Estimated by a model fitted to DFT

* rhombohedral LaAlO3 (R-3c), Cu_Al-Si_La complex: estimated HSE06 (remark: shallow levels aren't counted) transition level below conduction band (-1/-3) 0.45 eV
* θ-Al2O3, In_Al-S_O pair: ML-predicted HSE06 (remark: shallow levels aren't counted) transition level below conduction band (+3/+2) 6.3 eV
* zinc-blende GaSb (F-43m), Ga substituting for Sb next to a Cr interstitial: estimated HSE06 (remark: shallow levels aren't counted) transition level below conduction band (0/-1) 0.18 eV
* diamond cubic Si (Fd-3m), single Fe interstitial next to the Si_i defect: ML-HSE06 (remark: shallow levels aren't counted) energy of the +1/0 transition below the conduction band bottom 0.7 eV
* h-BN (P63/mmc), Se in place of one N atom paired with a B interstitial: ML-HSE06 (remark: shallow levels aren't counted) depth of the +2/+1 level below the CBM 3.51 eV
* wurtzite AlN, complex of sodium substituting for aluminum and silicon in place of one aluminum atom: estimated HSE06 (remark: shallow levels aren't counted) charge transition level (+2/+1) below the conduction band minimum 5.58 eV
* Si2N2O (Cmc21), Sb at a site normally held by Si immediately neighbouring the Ag_Si substitutional defect: ML-HSE06 (remark: shallow levels aren't counted) E_C − ε(-1/-2) 3.73 eV
* HfZrO4 (Pc), Ge at a Zr site beside Ga in place of one Zr atom, an ordered alloy: ML-predicted HSE06 (remark: shallow levels aren't counted) +2/+1 level below the conduction band minimum 5.13 eV
* monoclinic HfO2, Ni-on-Hf substitution in the first coordination shell of a single Be interstitial: surrogate HSE06 (remark: shallow levels aren't counted) -2/-3 transition level relative to the CBM (downward) 0.44 eV
* β-Ga2O3, nearest-neighbour configuration of one K atom in place of a host Ga atom and a single O vacancy: surrogate HSE06 (remark: shallow levels aren't counted) charge transition level (0/-2) below the conduction band minimum 0.38 eV
* bulk 2H-MoS2, Br on S's site next to F on S's site: surrogate HSE06 (remark: shallow levels aren't counted) CBM-referenced depth of ε(+1/0) 0.62 eV
* wurtzite GaN (P63mc), interstitial Be next to interstitial N: ML-predicted HSE06 (remark: shallow levels aren't counted) charge transition level (+3/+2) below the conduction band minimum 3.06 eV